Estimated by a model fitted to DFT

Task: estimate the ML-estimated hybrid DFT (HSE06) result for the Mg_Mo–Ga_Mo center in 2H-molybdenum(IV) sulfide (P6₃/mmc).
Answer: E_bind (positive means attraction) for Ga_Mo[0] + Mg_Mo[0] → (Ga_Mo–Mg_Mo)[0] 0.95 eV

Q: What does estimated hybrid DFT (HSE06) give for the Sc_Si–Ag_Zr center in zircon-type ZrSiO₄?
A: The E_bind (positive means attraction) for Fermi energy at mid-gap is -0.77 eV.

Q: What does estimated hybrid DFT (HSE06) give for the S_Ge–B_Ge center in zincblende SiGe (F4̄3m) (ordered alloy phase) (remark: shallow levels aren't counted)?
A: The (0/1−) CTL above the VBM is 0.98 eV.

Q: What does ML-predicted hybrid DFT (HSE06) give for the Mo_Ga–In_Ga center in 3C-gallium(III) phosphide (remark: shallow levels aren't counted)?
A: The (2+/1+) CTL above the VBM is 0.33 eV.

Task: estimate the estimated hybrid DFT (HSE06) result for the Sr_Al–Sc_Al center in wurtzite aluminum nitride (P6₃mc).
Answer: E_bind (positive means attraction) for Sc_Al[0] + Sr_Al[1−] → (Sc_Al–Sr_Al)[1−] 0 eV

Q: What does ML-predicted hybrid DFT (HSE06) give for the Vac_W–Sc_W center in tungstenite (tungsten disulphide) (P6₃/mmc) (remark: shallow levels aren't counted)?
A: The (1−/2−) CTL above the VBM is 0.63 eV.

Q: What does ML-DFT (r2SCAN) give for migration of the Nb_Ga–Vac_Ga pair in wurtzite gallium(III) nitride (P6₃mc) (3- charge state)?
A: The migration barrier is 2.48 eV.

Q: What does estimated DFT (r2SCAN) give for migration of the Ta_Zn–Vac_Zn pair in zincblende zinc(II) selenide (F4̄3m) (2- charge state)?
A: The migration barrier is 1.6 eV.

Q: What does ML-estimated hybrid DFT (HSE06) give for As on C's site next to Ga on C's site in C (Fd-3m)?
A: The E_bind (positive means attraction) for neutral defects is 3.94 eV.

Q: What does ML-estimated hybrid DFT (HSE06) give for Ag on Hf's site next to interstitial Fe in HfO2 (Pca21)?
A: The E_bind (positive means attraction) for Ag_Hf[3−] + Feᵢ[1−] → (Ag_Hf–Feᵢ)[4−] is 0.28 eV.

Task: estimate the estimated hybrid DFT (HSE06) result for the Vac_N–Zr_Si center in disilicon dinitride oxide (Cmc2₁).
Answer: E_bind (positive means attraction) for Fermi energy at the conduction band edge 0.56 eV

Q: What does ML-hybrid DFT (HSE06) give for the vanadium interstitial neighboring an O vacancy defect in hexagonal lanthanum(III) oxide (P3̄m1)?
A: The E_bind (positive means attraction) for Vac_O[0] + vanadiumᵢ[1−] → (Vac_O–vanadiumᵢ)[1−] is 0.97 eV.